Calculated results with some random noise added

monoclinic ZrO2, complex of carbon replacing an oxygen atom and gallium in place of one zirconium atom / approximate HSE06 / complex binding energy for total charge -3 0.51 eV